At the ML-r2SCAN+rVV10 level, Li4HfTe4 (I-42m) (remark: without LO-TO splitting) shows a maximum zone-center phonon frequency (no LO-TO splitting) of 351 cm⁻¹.
According to ML-r2SCAN+rVV10, C3H3NOS2 (P21/c, #14) (remark: without LO-TO splitting) has a maximum zone-center phonon frequency (no LO-TO splitting) of 3327 cm⁻¹.
According to ML-r2SCAN, Cs3BS3 (R-3c, #167) (remark: without LO-TO splitting) has a maximum zone-center phonon frequency (no LO-TO splitting) of 821 cm⁻¹.
At the ML-r2SCAN+U level, FrTi2ZnCrF14 (P-1) (remark: without LO-TO splitting) shows a maximum zone-center phonon frequency (no LO-TO splitting) of 681 cm⁻¹.
At the ML-r2SCAN+rVV10 level, Tl2P2N4 (P21/c) (remark: without LO-TO splitting) shows a maximum zone-center phonon frequency (no LO-TO splitting) of 1264 cm⁻¹.
At the ML-r2SCAN level, Rb4YSb3Se8 (R-3m, #166) (remark: without LO-TO splitting) shows a maximum zone-center phonon frequency (no LO-TO splitting) of 194 cm⁻¹.
According to ML-r2SCAN+rVV10, In3As2P (Imm2, #44) (remark: without LO-TO splitting) has a maximum zone-center phonon frequency (no LO-TO splitting) of 309 cm⁻¹.
According to ML-r2SCAN+rVV10, Mg8Cd4Fe7Sb7Se12 (P2) (remark: without LO-TO splitting) has a maximum zone-center phonon frequency (no LO-TO splitting) of 315 cm⁻¹.
According to ML-r2SCAN, Ca2(Te2O5)(TeO3) (P-1, #2) (remark: without LO-TO splitting) has a maximum zone-center phonon frequency (no LO-TO splitting) of 790 cm⁻¹.
According to ML-r2SCAN, YSc3Sn2O8 (P21/c, #14) (remark: without LO-TO splitting) has a maximum zone-center phonon frequency (no LO-TO splitting) of 698 cm⁻¹.
At the ML-r2SCAN level, GeTcO4 (P21/c) (remark: without LO-TO splitting) shows a maximum zone-center phonon frequency (no LO-TO splitting) of 814 cm⁻¹.
According to ML-HSE06, C14H10IN3O2 (P-1, #2) (remark: without LO-TO splitting) has a maximum zone-center phonon frequency (no LO-TO splitting) of 3208 cm⁻¹.
According to ML-r2SCAN, Mg4B3C3 (C2/m, #12) (remark: without LO-TO splitting) has a maximum zone-center phonon frequency (no LO-TO splitting) of 1392 cm⁻¹.
According to ML-r2SCAN, Mo3Ni (Pm-3n, #223) (remark: without LO-TO splitting) has a maximum zone-center phonon frequency (no LO-TO splitting) of 282 cm⁻¹.
At the ML-r2SCAN+U+rVV10 level, AgCdInSe3 (I-42d, #122) (remark: without LO-TO splitting) shows a maximum zone-center phonon frequency (no LO-TO splitting) of 215 cm⁻¹.
According to ML-r2SCAN, HgSnF4 (P-1, #2) (remark: without LO-TO splitting) has a maximum zone-center phonon frequency (no LO-TO splitting) of 487 cm⁻¹.
At the ML-r2SCAN level, CaPd3Al2 (P63/mmc, #194) (remark: without LO-TO splitting) shows a maximum zone-center phonon frequency (no LO-TO splitting) of 317 cm⁻¹.
According to ML-r2SCAN, YTaS4 (P21/c) (remark: without LO-TO splitting) has a maximum zone-center phonon frequency (no LO-TO splitting) of 397 cm⁻¹.
At the ML-r2SCAN level, AuCo3 (P4/mmm) (remark: without LO-TO splitting) shows a maximum zone-center phonon frequency (no LO-TO splitting) of 264 cm⁻¹.
According to ML-r2SCAN, CuVO3 (Cm, #8) (remark: without LO-TO splitting) has a maximum zone-center phonon frequency (no LO-TO splitting) of 868 cm⁻¹.
According to ML-r2SCAN, SiC2F8 (C2, #5) (remark: without LO-TO splitting) has a maximum zone-center phonon frequency (no LO-TO splitting) of 1404 cm⁻¹.
According to ML-r2SCAN+U, KLu2CuO4 (P-3m1, #164) (remark: without LO-TO splitting) has a maximum zone-center phonon frequency (no LO-TO splitting) of 696 cm⁻¹.
According to ML-r2SCAN+rVV10, AgPrSiO4 (P21) (remark: without LO-TO splitting) has a maximum zone-center phonon frequency (no LO-TO splitting) of 972 cm⁻¹.
According to ML-r2SCAN, ordered Hf0.875Ti0.125O2 (P-4m2, #115) (remark: without LO-TO splitting) has a maximum zone-center phonon frequency (no LO-TO splitting) of 757 cm⁻¹.
At the ML-r2SCAN+U level, Ca2FeWO6 (P1, #1) (remark: without LO-TO splitting) shows a maximum zone-center phonon frequency (no LO-TO splitting) of 813 cm⁻¹.
At the ML-r2SCAN level, ordered K2.75Li0.25AlF6 (R-3, #148) (remark: without LO-TO splitting) shows a maximum zone-center phonon frequency (no LO-TO splitting) of 655 cm⁻¹.
At the ML-PBEsol+U level, Sr3RbIrO6 (F-43m, #216) (remark: without LO-TO splitting) shows a maximum zone-center phonon frequency (no LO-TO splitting) of 640 cm⁻¹.
At the ML-r2SCAN+rVV10 level, In2GeS2 (P-3m1, #164) (remark: without LO-TO splitting) shows a maximum zone-center phonon frequency (no LO-TO splitting) of 304 cm⁻¹.
At the ML-r2SCAN level, NiPdAl2 (P4/mmm, #123) (remark: without LO-TO splitting) shows a maximum zone-center phonon frequency (no LO-TO splitting) of 335 cm⁻¹.
At the ML-r2SCAN level, Sr2TmCu2TaO8 (P4/mmm, #123) (remark: without LO-TO splitting) shows a maximum zone-center phonon frequency (no LO-TO splitting) of 776 cm⁻¹.
At the ML-r2SCAN+rVV10 level, Al7CuP2Ir2S18 (P-1, #2) (remark: without LO-TO splitting) shows a maximum zone-center phonon frequency (no LO-TO splitting) of 575 cm⁻¹.
At the ML-r2SCAN+U level, K2NaFeO3 (Cmme, #67) (remark: without LO-TO splitting) shows a maximum zone-center phonon frequency (no LO-TO splitting) of 689 cm⁻¹.